Formula & Space group & Functional & Result \\
\hline
La24InAg2Sn3Ir10Rh9 & I4/mmm & ML-r²SCAN & plasma frequency 2.23 eV \\
MnSnGeO6 & P42nm & ML-r2SCAN+U & effective mass of holes 1.71 mₑ \\